# Surrogate-model predictions for possibly hypothetical materials (not calculations)

Calculations on BaNa8Ta4O16 (space group Imma) with ML-HSE yield an electronic permittivity of 3.07.
With ML-r²SCANh, we obtain for LaAgSe₂ (space group I4₁md, No. 109) (remark: without LO-TO splitting) a highest zone-center phonon frequency of 181 cm⁻¹.
With an ML model of a dielectric-dependent hybrid with spin–orbit coupling, we obtain for K0.5Na0.5NbO3/PbTiO3 on LaGaO3(001) (remark: this method failed a lab check) a hole barrier from the first layer into the second of -1.21 eV.
Calculations on Fm-3m KF(100) on I-42m Cu2ZnGeS4(001) with ML-r²SCAN+rVV10 with HSE06 band edges yield a valence offset (film less substrate) of -4.01 eV.